Calculated results with some random noise added

We ran approximate HSE06 on a complex of Nb on the Hf site and the O vacancy in monoclinic HfO2 and found that its neutral binding energy is 1.09 eV.
When the Cl_Te-Cl_Te complex in zinc-blende ZnTe is calculated with approximate HSE06 (remark: the host may rearrange around Cl_Te–Cl_Te(0); the host may rearrange around Cl_Te(-1)), the binding energy associated with Cl_Te(-1) + Cl_Te(+1) → Cl_Te–Cl_Te(0) is 0.91 eV.
We ran approximate HSE06 on the V_O-V_O complex in rutile TiO2 (remark: sensitive to the host's soft mode) and found that its binding energy at E_F = the host's own trapped electron's level is -0.31 eV.
When a missing tungsten atom beside a Cl_S substitution in 2H-WS2 in P63/mmc is calculated with approximate HSE06, the binding energy of the complex formed via Cl_S(+1) + v_W(-1) → Cl_S–v_W(0) is 2.17 eV.